Mo(100)/single-layer WS2 by ML-r2SCAN+rVV10 with HSE06 band edges (remark: this method failed a lab check) -> n-type Schottky barrier 0.7 eV
Au(100)/single-layer WSe2 by ML-r2SCAN+rVV10 with HSE06 band edges (remark: this method failed a lab check) -> n-type Schottky barrier 0.9 eV